Output of a DFT surrogate for real and hypothetical materials

ML-r²SCAN predicts that Sr2GeO3Cl2 (I4/m) (remark: without LO-TO splitting) has a highest zone-center phonon frequency of 811 cm-1.